Machine-learning estimates, not calculations

A Ba atom occupying a Zr site paired with a Ni_i interstitial in monoclinic ZrO2 (space group P21/c) was studied in surrogate HSE06 (remark: shallow levels aren't counted), where its thermodynamic +3/+2 level above the valence band equals 0.74 eV.
Within ML-estimated HSE06, the N_P-W_Ga complex in zinc-blende GaP (space group F-43m) is found to have a pair binding energy (N_P(0) + W_Ga(+1) → N_P–W_Ga(+1)) of 0.4 eV.
Within ML-predicted r2SCAN, Hf interstitial, q = +4 in Sc2O3 (space group Ia-3) (bixbyite) is found to have a kinetic barrier to long-range diffusion of 2.17 eV.
Within ML-predicted HSE06, the nearest-neighbour configuration of Sr substituting for W and the Mo_W substitutional defect in 2H-WS2 (space group P63/mmc) is found to have a binding energy of the neutral pair of 0.08 eV.
Within ML-HSE06, S at a site normally held by N directly beside one Al atom in an interstitial position in wurtzite AlN (space group P63mc) is found to have a fixed-charge binding energy (q = +4) of -1.56 eV.
Within ML-predicted HSE06, the first-neighbour pair formed by the Cu_i defect and As substituting for Si in 4H-SiC (remark: shallow levels aren't counted) is found to have a +2/+1 thermodynamic level (from VBM) of 2.11 eV.
Mobile interstitial N, q = -3 in HfO2 (space group P21/c) (monoclinic) was studied in ML-estimated r2SCAN, where its migration barrier equals 2.32 eV.
Within ML-HSE06, the Cu_i-H_i complex in Si2N2O (space group Cmc21) is found to have a complex binding energy with E_F at the conduction band's bottom of -0.23 eV.
A complex of P in place of one Ga atom and Se on the O site in monoclinic Ga2O3 was studied in ML-estimated HSE06 (remark: shallow levels aren't counted), where its ε(+4/+2) referenced to the valence band edge equals 0.82 eV.
Within ML-HSE06, Ge in place of one Si atom next to substitutional P on the N sublattice in beta-Si3N4 (space group P63/m) (remark: shallow levels aren't counted) is found to have a ε(+3/+2) above the valence band maximum of 0.08 eV.
Within ML-predicted HSE06, the 1NN complex of one Be atom in place of a host Zn atom with substitutional P on the Zn site in zinc-blende ZnS is found to have a E_B (neutral) of 0.28 eV.
B occupying one Al site adjacent to the Ti-on-Al substitution in sapphire (Al2O3) was studied in ML-estimated HSE06, where its complex binding energy for total charge 0 equals 0.32 eV.
Within ML-estimated HSE06, the nearest-neighbour configuration of a single C atom replacing Ga and a single Na interstitial in wurtzite GaN (remark: shallow levels aren't counted) is found to have a ε(+2/0) measured down from the conduction band edge of 0.38 eV.
Within estimated HSE06, the nearest-neighbour configuration of Re at a site normally held by W and N at a site normally held by Se in 2H-WSe2 is found to have a binding energy with the Fermi level at the valence band's top of 0.07 eV.
The In_Zr-La_Hf pair in HfZrO4 (space group Pc) (an ordered alloy) was studied in ML-predicted HSE06, where its binding energy of the +2 complex equals 0.8 eV.
Within surrogate HSE06, the C_O-S_O complex in bixbyite In2O3 is found to have an energy released by the reaction C_O(+2) + S_O(0) → C_O–S_O(+2) of 0.86 eV.
A nearest-neighbor pair of substitutional Nb on the Si sublattice and Be on the Si site in alpha-quartz SiO2 was studied in ML-estimated HSE06 (remark: shallow levels aren't counted), where its 0/-1 transition level relative to the CBM (downward) equals 5.73 eV.
Within surrogate HSE06, H at an interstitial site with an extra Co atom between lattice sites as its nearest neighbour in wurtzite BeO (space group P63mc) is found to have an energy gain upon Co_i(+3) + H_i(+1) → Co_i–H_i(+4) of -1.96 eV.
Within estimated HSE06, Ti at a site normally held by La and Al occupying one La site on neighbouring sites in hexagonal La2O3 is found to have a binding energy when E_F lies at the conduction band's bottom of -0.25 eV.
Within ML-estimated HSE06, a nearest-neighbor pair of substitutional tin on the yttrium sublattice and gallium in place of one yttrium atom in bixbyite Y2O3 (remark: shallow levels aren't counted) is found to have a transition level above valence band (-2/-3) of 5.21 eV.
Within ML-HSE06, a beryllium atom occupying a silicon site paired with substitutional tungsten on the zirconium sublattice in zircon (ZrSiO4) (remark: shallow levels aren't counted) is found to have a thermodynamic charge transition level (0/-1) from the valence band of 3.87 eV.
Within estimated HSE06, O occupying one N site in the first coordination shell of the Be_i defect in h-BN (remark: shallow levels aren't counted) is found to have a thermodynamic +3/+1 level above the valence band of 1.21 eV.
Within estimated r2SCAN, Co atom at an interstitial site carrying total charge +1 in GeO2 (space group P3121) (α-quartz) is found to have a migration energy of 0.31 eV.
Within estimated HSE06, the 1NN complex of Li at an interstitial site with the B-on-Si substitution in diamond cubic Si (space group Fd-3m) is found to have an energy lowering upon pairing, B_Si(-1) + Li_i(+1) → B_Si–Li_i(0) of 0.34 eV.